# Predictions of a model fitted to DFT for materials that may not exist

[ML-r2SCAN+rVV10] ML antimony telluride on a molybdenum(110) electrode: unrelaxed work of separation = 2.9 J/m²
[ML-r2SCAN with HSE06 band edges] AuCs2PO4 (Pm), Cl_{O} (remark: further charges may be stable): transition level above valence band (0/-1) = 1.9 eV
[ML-r2SCAN+rVV10] rutile-type tin dioxide (101)/tungsten(110) interface (remark: this method failed a lab check): work of separation = 3.7 J/m²
[ML-HSE06] Gd2ICl5 (Amm2), (100) surface, from the bulk band edges: ionization energy = 7.8 eV
[ML-r2SCAN+rVV10 with HSE06 band edges] ML WSSe (S side down) on a nickel disilicide (111) electrode (remark: this method failed a lab check): electron barrier = 0.5 eV
[ML-r2SCAN+rVV10 with HSE06 band edges] P42/nmc ZrO2(001) on Pmc21 AlGaN2(100) [wurtzite (11-20)], fit 2: valence offset (film less substrate) = -1.6 eV
[ML-r2SCAN+rVV10] In2TeSe4 (C2): hole mass = 1.1 m_e
[ML-r2SCAN+rVV10] Al-terminated 211 MAX-type Ti2AlC(0001)/lead(111) interface (remark: this method failed a lab check): work of separation = 1.2 J/m²
[ML-r²SCAN] crystalline TaWN2 on amorphous ZrO2 (remark: a learned potential made the glass; this method failed a lab check): effective work function = 4.4 eV
[ML-r2SCAN+rVV10 with HSE06 band edges] indium oxide (0001) (corundum type)/tantalum(110) interface: electron barrier = -0.7 eV
[an ML model of a dielectric-dependent hybrid + spin-orbit coupling] junction between β-Al1.5Ga0.5O3 and β-AlIn0.5Ga0.5O3 on a (010) β-Ga2O3 substrate (remark: this method failed a lab check): electron barrier from the first layer into the second = -1.4 eV
[ML-r2SCAN+rVV10] Ge8H2Cl5P (P2_1/m): energy of formation = -0.4 eV/atom